A fitted model's guesses for known or invented materials.

| Compound | Space group | Case | Method | Remark | Result |
|---|---|---|---|---|---|
| Li$_{4}$ZrBF$_{11}$ | I$\bar{4}$ | - | ML-r2SCAN | - | effective hole mass 25 m_0 |
| BaP4Te2 | Pnma | (100) surface | ML-r²SCAN+rVV10 | - | IP 4.7 eV |
| Ba2MgWO6 | Fm-3m | temperature: 300 | ML-r2SCAN | - | average lattice thermal conductivity κ$_{L}$ at 300 K without isotope scattering (Boltzmann transport equation, r2SCAN) 7 W m-1 K-1 |
| Li$_{5}$La$_{3}$SiSe$_{2}$S$_{7}$ | P2$_{1}$/m | - | ML-r2SCAN | - | effective mass of electrons 0.8 m_0 |
| BaLaBiCrO$_{6}$ | Cm | - | ML-HSE06 | - | predicted E$_{g}$ 2.0 eV |
| amorphous Sb–O (39 at.% Sb and 61 at.% O) | - | - | ML-r²SCAN with HSE06's shift | a learned potential made the glass; this method failed a lab check | predicted optical gap E$_{opt}$ from Tauc extrapolation 3.2 eV |
| ZrTi$_{21}$Co$_{3}$Sb$_{12}$ | Cmmm | neutral vacant antimony site (Va$_{Sb}$), under antimony-rich conditions | ML-r2SCAN | - | formation energy 3.5 eV |
| PuCu$_{2}$Ag$_{4}$Te$_{2}$O$_{12}$ | P$\bar{6}$ | - | ML-r2SCAN | - | compression modulus 113 GPa |